Approximate values from a learned model for known or invented materials (not simulated directly).

When AgCd2InS4 (I-42m) is calculated with ML-DFT (r2SCAN), the highest longitudinal phonon frequency at gamma is 331 cm-1.
When K8ZnTl10 (P4/nnc) is calculated with ML-DFT (r2SCAN), the highest longitudinal phonon frequency at gamma is 152 cm-1.
We ran ML-r2SCAN+rVV10 on LaS2 (P2_1/c) and found that its highest longitudinal phonon frequency at gamma is 397 cm-1.
When Nd2Mo3O12 (Pbcn) is calculated with ML-DFT (r2SCAN), the highest longitudinal phonon frequency at gamma is 990 cm-1.
We ran ML-DFT (r2SCAN) on B7AsO12 (P3_1) and found that its highest longitudinal phonon frequency at gamma is 1587 cm-1.
When Sr5Al2As6 (Pbam) is calculated with ML-DFT (r2SCAN), the highest longitudinal phonon frequency at gamma is 340 cm-1.
We ran ML-r2SCAN+U on NiPdF4 (P21) and found that its highest longitudinal phonon frequency at gamma is 547 cm-1.
We ran ML-r2SCAN+U on CaMnWO6 (P4_2/m) and found that its highest longitudinal phonon frequency at gamma is 865 cm-1.
We ran ML-DFT (r2SCAN) on K2Ge6O13 (C2/m) and found that its highest longitudinal phonon frequency at gamma is 926 cm-1.
We ran ML-r2SCAN+rVV10 on Sr5Cr3F19 (P1) and found that its highest longitudinal phonon frequency at gamma is 636 cm-1.
When Rb8Re7ClO32 (C2/m) is calculated with ML-DFT (r2SCAN), the highest longitudinal phonon frequency at gamma is 1038 cm-1.
When Pr3Er2Lu3O12 (R-3) is calculated with ML-r2SCAN+U, the highest longitudinal phonon frequency at gamma is 625 cm-1.
We ran ML-DFT (r2SCAN) on CuVO3F (P2_12_12) and found that its highest longitudinal phonon frequency at gamma is 983 cm-1.
We ran ML-r2SCAN+rVV10 on Ba3P2Se8 (P-3m1) and found that its highest longitudinal phonon frequency at gamma is 481 cm-1.
We ran ML-DFT (r2SCAN) on NiAgF6 (R-3) and found that its highest longitudinal phonon frequency at gamma is 579 cm-1.
When Mg2HgZnS4 (I-42m) is calculated with ML-DFT (r2SCAN), the highest longitudinal phonon frequency at gamma is 393 cm-1.
When Ho(TeO3)Cl (Pnma) is calculated with ML-DFT (r2SCAN), the highest longitudinal phonon frequency at gamma is 855 cm-1.
When KSmZnTe3 (Cmcm) is calculated with ML-r2SCAN+rVV10, the highest longitudinal phonon frequency at gamma is 197 cm-1.
We ran ML-DFT (r2SCAN) on Li3OF (Pm-3m) and found that its highest longitudinal phonon frequency at gamma is 702 cm-1.
When SmDy3S6 (P2_1/m) is calculated with ML-DFT (r2SCAN), the highest longitudinal phonon frequency at gamma is 348 cm-1.
When BaY2O4 (Cmcm) is calculated with ML-DFT (r2SCAN), the highest longitudinal phonon frequency at gamma is 599 cm-1.
When Ba2TeSe (R-3m) is calculated with ML-r2SCAN+rVV10, the highest longitudinal phonon frequency at gamma is 159 cm-1.
When Sr2NbN3 (C2/c) is calculated with ML-DFT (r2SCAN), the highest longitudinal phonon frequency at gamma is 899 cm-1.
When CaCuZn30O32 (P4/mmm) is calculated with ML-DFT (r2SCAN), the highest longitudinal phonon frequency at gamma is 594 cm-1.